Surrogate-model predictions for possibly hypothetical materials (not calculations):

We ran ML-r²SCAN+rVV10 on Pb2GaSbSe5 [#36] and found that its T_Debye is 170 K. We ran ML-r2SCAN on Co6Sn5Ge [P63mc] and found that its T_Debye is 371 K. We ran ML-r2SCAN on Ca5Ir [#65] and found that its T_Debye is 220 K. We ran ML-r²SCAN+rVV10 on Cs2MnAl(CN)6 [#225] and found that its T_Debye is 332 K. We ran ML-r2SCAN on CuRhGe [#129] and found that its T_Debye is 354 K. When SrY3S4 [Cmmm] is calculated with ML-r²SCAN+rVV10, the T_Debye is 395 K. When SrNiTiN [#129] is calculated with ML-r2SCAN, the T_Debye is 372 K. We ran ML-r2SCAN on Mg2CoAl3 [#194] and found that its T_Debye is 560 K. When SnSiOP2 [Cm] is calculated with ML-r2SCAN, the T_Debye is 338 K. We ran ML-r²SCAN+rVV10 on AuAl5Te8 [#5] and found that its T_Debye is 205 K. When HoH2 [Fm-3m] is calculated with ML-r2SCAN, the T_Debye is 403 K. We ran ML-r2SCAN on SnTaSe2 [#194] and found that its T_Debye is 214 K. When Ti2IrF6 [#12] is calculated with ML-r²SCAN+rVV10, the T_Debye is 275 K. When Y4Sn3Al [#123] is calculated with ML-r2SCAN, the T_Debye is 268 K. When Sn3Sc2Ge4 [#12] is calculated with ML-r2SCAN, the T_Debye is 294 K. We ran ML-r2SCAN on Au4Sn3Bi [#65] and found that its T_Debye is 128 K. We ran ML-r2SCAN on La2Co3Si2NiGe2 [#147] and found that its T_Debye is 372 K. When Hf2Pt2C [#166] is calculated with ML-r2SCAN, the T_Debye is 290 K. We ran ML-r2SCAN on Ti3Pd4Si4 [#71] and found that its T_Debye is 454 K. We ran ML-r2SCAN on Na5(BN2)3 [#229] and found that its T_Debye is 528 K. When MnFe4Al5 [#148] is calculated with ML-r2SCAN, the T_Debye is 517 K. When RaCuSi3O8 [#2] is calculated with ML-r2SCAN, the T_Debye is 375 K. When Y12Ni6Zn [Im-3] is calculated with ML-r2SCAN, the T_Debye is 246 K. We ran ML-r2SCAN on SrCaPt8B2 [P6/mmm] and found that its T_Debye is 269 K.